# Values estimated by a neural network for real and hypothetical materials (not simulated directly)

| Crystal | Space group | Functional | d ln μ/d ln V of the magnetic moment μ |
|---|---|---|---|
| rhombohedral V2Pd4NiB | R-3m, No. 166 | ML-DFT-r2SCAN | 1.91 |
| tetragonal La4PCu | P4/mmm, No. 123 | ML-DFT-r2SCAN | 2.69 |
| tetragonal Nb2MoAl | P4mm, No. 99 | ML-DFT-r2SCAN | 4.40 |
| orthorhombic InVO3 | Pcca, No. 54 | ML-r²SCAN+U | 0.19 |
| tetragonal La2FeAsN | P4/mmm, No. 123 | ML-DFT-r2SCAN | 0.73 |
| monoclinic CsTlMn2Br6 | C2/c, No. 15 | ML-r²SCAN+U+rVV10 | 0.04 |
| KLaMg2Co | P4/mmm | ML-DFT-r2SCAN | 1.88 |
| monoclinic CoPd2F9 | C2, No. 5 | ML-r²SCAN+U | -0.01 |
| Na2NiAlF7 | Imma | ML-r²SCAN+U | -0.04 |
| monoclinic LiLaSi2NiB | P2_1/c, No. 14 | ML-DFT-r2SCAN | 2.37 |
| orthorhombic C3H9F3MnN2O2 | Pca2_1, No. 29 | ML-r²SCAN+U+rVV10 | 0.01 |
| orthorhombic Fe3Sb2 | Fdd2, No. 43 | ML-DFT-r2SCAN | 0.75 |
| hexagonal BeCrN2 | P6_3/mmc, No. 194 | ML-DFT-r2SCAN | 6.26 |
| BaV(PO4)2 | C2/m | ML-r²SCAN+U | 0.23 |
| ScRu6Ga | P4/mmm | ML-DFT-r2SCAN | 4.02 |
| tetragonal ScZnNi4Pd5Au4 | I4/mmm, No. 139 | ML-DFT-r2SCAN | 1.69 |
| orthorhombic Na8Gd3Ti3O20 | Immm, No. 71 | ML-r²SCAN+U | 0.16 |
| orthorhombic FePtF4 | Pmn2_1, No. 31 | ML-r²SCAN+U | 0.04 |
| cubic NiInCo4Te8 | F-43m, No. 216 | ML-DFT-r2SCAN | 3.41 |
| trigonal HfZrTa7Co10Rh | P3m1, No. 156 | ML-DFT-r2SCAN | 1.65 |
| AgCr5Ge2 | P-4m2 | ML-DFT-r2SCAN | 1.43 |
| triclinic K5Fe5Si7O24 | P1, No. 1 | ML-r²SCAN+U | -0.01 |
| triclinic Ca5Mg5AlCo5GeN5 | P-1, No. 2 | ML-DFT-r2SCAN | 0.97 |
| hexagonal ThIn3Ga3NiN2 | P6_3/mmc, No. 194 | ML-DFT-r2SCAN | 2.87 |
| ScCo4Sn4Ge2 | I-42m | ML-DFT-r2SCAN | 4.70 |
| Hf3Zr16TaMn15Ga5 | C2/m | ML-DFT-r2SCAN | 1.22 |
| orthorhombic Fe6ZnP4 | Amm2, No. 38 | ML-DFT-r2SCAN | 2.03 |
| trigonal MgCoTeO6 | P-31c, No. 163 | ML-r²SCAN+U | 0.68 |
| tetragonal Ca6Fe7Pt4 | I4/mmm, No. 139 | ML-DFT-r2SCAN | 0.39 |
| tetragonal MnAl3 | P4_2/mnm, No. 136 | ML-DFT-r2SCAN | 2.89 |
| tetragonal Ba2RhIrSi2 | P-4m2, No. 115 | ML-r²SCAN+rVV10 | -1.11 |
| monoclinic Sr2CdVO6 | P2_1/m, No. 11 | ML-r²SCAN+U | 0.48 |